At the ML-DD-RSH-CAM level, Br on Se's site in La3CuSiSe7 (space group P63) (remark: further charges may be stable) shows an E(0/-) - E_VBM of 2.43 eV.
According to ML-HSE06, nitrogen at the oxygen position in Li₄UO₅ (space group I4/m, #87) (remark: further charges may be stable) has an E(0/-) - E_VBM of 1.64 eV.
According to ML-r²SCAN with HSE06 band edges, a titanium vacancy defect in GeTiO₃ (space group P4mm, #99) (remark: further charges may be stable) has an E(0/-) - E_VBM of 0.37 eV.
According to ML-HSE06, C on P's site in ZnP4 (space group P41212) (remark: further charges may be stable) has an E(0/-) - E_VBM of 0.30 eV.
At the ML-HSE06 level, Si on As's site in GaGeAs2 (space group Cm) (remark: further charges may be stable) shows an E(0/-) - E_VBM of 0.00 eV.
According to ML-HSE06, interstitial C in C7H14O6 (space group C2) (remark: further charges may be stable) has an E(0/-) - E_VBM of 4.51 eV.
At the ML-r²SCAN+rVV10 with HSE06 band edges level, aluminum at the tin position in PtSnS₄ (space group P2/m, #10) (remark: further charges may be stable) shows an E(0/-) - E_VBM of 0.26 eV.
According to ML-r²SCAN with HSE06 band edges, Al on Si's site in Gd2Si2O7 (space group C2/m) (remark: further charges may be stable) has an E(0/-) - E_VBM of 1.19 eV.
According to ML-HSE06, phosphorus at the selenium position in RuMo₂Se₄ (space group P1̄, #2) (remark: further charges may be stable) has an E(0/-) - E_VBM of 0.21 eV.
At the ML-HSE06 level, carbon at the oxygen position in Si₂H₅NaO₆P₂Zn (space group P2₁/c, #14) (remark: further charges may be stable) shows an E(0/-) - E_VBM of 3.59 eV.
According to ML-DD-RSH-CAM, sulfur on the manganese site in MnMo₂S₄ (space group C2/m, #12) (remark: further charges may be stable) has an E(0/-) - E_VBM of 0.80 eV.
At the ML-r²SCAN with HSE06 band edges level, nitrogen at the sulfur position in silver aluminum sulfide (space group I4̄2d, #122) (remark: further charges may be stable) shows an E(0/-) - E_VBM of 0.88 eV.
According to ML-r²SCAN with HSE06 band edges, nickel at the magnesium position in magnesium dititanate (space group Cmcm, #63) (remark: further charges may be stable) has an E(0/-) - E_VBM of 4.16 eV.
At the ML-r²SCAN+rVV10 with HSE06 band edges level, a barium vacancy defect in Cs₆Ba₃Na₆Al₂Sn₃S₁₈ (space group P1̄, #2) (remark: further charges may be stable) shows an E(0/-) - E_VBM of 1.13 eV.
According to ML-r²SCAN with HSE06 band edges, a calcium vacancy defect in CaAgP (space group P6₃/mmc, #194) (remark: further charges may be stable) has an E(0/-) - E_VBM of 0.00 eV.
According to ML-HSE06, a cobalt vacancy defect in CoAsTe (space group Pbca, #61) (remark: further charges may be stable) has an E(0/-) - E_VBM of 0.35 eV.